Surrogate-model predictions

ML-estimated r2SCAN+rVV10 run on Tm (0001) deposited on Er (101̄1) finished: work of separation = 2.39 J/m²
ML-estimated r2SCAN+rVV10 run on Fe (110) on Ti₂N (111) (remark: this method has passed no lab check, and failed one on pairs that react) finished: work of separation = 3.59 J/m²
ML-estimated r2SCAN+rVV10 run on Nb₂AlC (0001) deposited on SrRuO₃ (100) finished: work of separation = 3.66 J/m²
ML-estimated r2SCAN+rVV10 run on LaTe (100) deposited on PrCd (110) finished: work of separation = 1.12 J/m²
ML-estimated r2SCAN+rVV10 run on MgSiAs₂ (101) deposited on GaSb (100) finished: work of separation = 1.19 J/m²
ML-estimated r2SCAN+rVV10 run on Ti₅Si₃ (101̄1) deposited on Ta (110) finished: work of separation = 4.22 J/m²
ML-estimated r2SCAN+rVV10 run on Co₂MnSi (110) deposited on CoPt (001) finished: work of separation = 4.45 J/m²
ML-estimated r2SCAN+rVV10 run on Ti₂AlC (0001) deposited on Ta₂C (0001) finished: work of separation = 5.56 J/m²
ML-estimated r2SCAN+rVV10 run on Pm-3n Nb3Pt(110) on Cmcm La3TaO7(100) (remark: this method failed a lab check: work of separation) finished: work of separation = 2.5 J/m²
ML-estimated r2SCAN+rVV10 run on trigonal Pr₂O₃ (0001) deposited on MgTi₂O₅ (001) finished: work of separation = 1.52 J/m²
ML-estimated r2SCAN+rVV10 run on body-centered cubic W (100) deposited on CuAl₂ (211) finished: work of separation = 4.53 J/m²
ML-estimated r2SCAN+rVV10 run on W₅Si₃ (110) deposited on MoC (112̄0) finished: work of separation = 4.59 J/m²
ML-estimated r2SCAN+rVV10 run on Zr (0001) deposited on Yb (111) finished: work of separation = 2.26 J/m²
ML-estimated r2SCAN+rVV10 run on Ag (111) on MoC (101̄1) (remark: this method has passed no lab check, and failed one on pairs that react) finished: work of separation = 2.35 J/m²
ML-estimated r2SCAN+rVV10 run on Fm-3m DyH2(111) on I41/amd Sn(100) finished: work of separation = 1.39 J/m²
ML-estimated r2SCAN+rVV10 run on Ta (110) on WO₂ (100) (remark: this method has passed no lab check, and failed one on pairs that react) finished: work of separation = 3.32 J/m²
ML-estimated r2SCAN+rVV10 run on Ti (101̄0) deposited on CaZrO₃ (010) (remark: this method failed a lab check: work of separation) finished: work of separation = 2.5 J/m²
ML-estimated r2SCAN+rVV10 run on ScPt (110) deposited on Co₂MnGa (100) finished: work of separation = 3.6 J/m²
ML-estimated r2SCAN+rVV10 run on Nb₅B₆ (010) deposited on K₂S₃ (010) (remark: this method failed a lab check: work of separation) finished: work of separation = 3.01 J/m²
ML-estimated r2SCAN+rVV10 run on IrGe₄ (101̄1) deposited on PtSe₂ (0001) finished: work of separation = 0.56 J/m²
ML-estimated r2SCAN+rVV10 run on P21/m TaS3(10-2) on Pnma NiSi(011) finished: work of separation = 1.12 J/m²
ML-estimated r2SCAN+rVV10 run on WTe₂ (001) deposited on Pb₃O₄ (100) (remark: this method failed a lab check: work of separation) finished: work of separation = 0.27 J/m²
ML-estimated r2SCAN+rVV10 run on PtGe₂ (010) deposited on Ca₄Sb₂O (001) (remark: this method failed a lab check: work of separation) finished: work of separation = 0.94 J/m²
ML-estimated r2SCAN+rVV10 run on WC (101̄0) deposited on BaZrN₂ (001) (remark: this method failed a lab check: work of separation) finished: work of separation = 1.35 J/m²
ML-estimated r2SCAN+rVV10 run on WO₃ (001) deposited on MgTiO₃ (011̄2) finished: work of separation = 0.77 J/m²
ML-estimated r2SCAN+rVV10 run on MgCN₂ (011̄2) deposited on AlN (112̄0) finished: work of separation = 0.7 J/m²
ML-estimated r2SCAN+rVV10 run on Pt₃Si (101̄) deposited on CaS (100) (remark: this method failed a lab check: work of separation) finished: work of separation = 1.36 J/m²
ML-estimated r2SCAN+rVV10 run on ZrTe₂ (0001) deposited on CdAs₂O₆ (101̄0) (remark: this method failed a lab check: work of separation) finished: work of separation = 0.35 J/m²
ML-estimated r2SCAN+rVV10 run on Sn (100) deposited on CuInSe₂ (101) (remark: this method failed a lab check: work of separation) finished: work of separation = 0.59 J/m²
ML-estimated r2SCAN+rVV10 run on LaZn₅ (0001) deposited on SrCu₂O₂ (100) (remark: this method failed a lab check: work of separation) finished: work of separation = 1.62 J/m²
ML-estimated r2SCAN+rVV10 run on P63/mmc MoSe2(0001) on Cmc21 Ge2ON2(110) finished: work of separation = 0.39 J/m²
ML-estimated r2SCAN+rVV10 run on AlInN₂ (010) [wurtzite (10-10)] deposited on CaZnF₄ (112) finished: work of separation = 1.12 J/m²